Calculated results with some random noise added

When a Zn atom occupying a Si site paired with interstitial F in c-Si is calculated with approximate HSE06, the 0/-1 thermodynamic level below the CBM is 0.64 eV.